ML-DFT-r2SCAN predicts that the Ti(Ir) alloy at 400 K has a grain-boundary segregation free energy ΔG_seg of -0.54 eV. ML-r²SCAN with hybrid band edges predicts that NdLaO3 on GaN (remark: a learned potential made the glass; this method failed a lab check; 4f levels left out) has a CBO (insulator relative to the semiconductor) of 1.52 eV. ML-r²SCAN+rVV10 gives I41/amd ScPO4(110) on Pbcm CaNb2O4(010) (remark: this method failed a lab check) an ideal work of separation of 0.73 J/m2. ML-DFT-r2SCAN predicts that a neutral Li vacancy in Li2MnNa2S5Th (No. 12) (Li-rich growth conditions) has an energy of formation of 2.93 eV. ML-DFT-r2SCAN gives Co4O25Sn5Tm6 (No. 59) (temperature: 300) an average LTC at 300 K excluding isotope scattering, from r2SCAN Boltzmann transport calculations of 4.4 W/(m·K). ML-r²SCAN+U gives AgZnNb2O6 (P-1) an electron effective mass of 3.0 mₑ. ML-DFT-r2SCAN gives Ge/Ni site exchange in Ge4Ni (No. 152) (charge: 0) a swap energy ΔE_swap for two nearby atoms of 1.72 eV. an ML model of a learned potential predicts that amorphous Si96Al4 oxynitride with 31% N has a volumetric mass density of 2.55 g/cm^3.